Estimates, from a fitted model

Columns: ML-estimated modulus of rigidity [GPa]; ML-estimated hardness [gigapascals]
Ti₄ZnRu₃: 79 5.2
FeSiGe₃Br₆Cl₁₂: 5.6 1.0
chromium diselenide: 27 2.9
Ti₆InSiC₄ (space group P6₃/mmc): 130 5.2
Zr₂N: 80 11
ScGe₃: 52 2.5
cesium calcium iodide (space group Pm3̄m): 7.3 0.50
LiAl₀.₂₅Co₀.₅Ni₀.₂₅S₀.₂O₁.₈: 51 5.1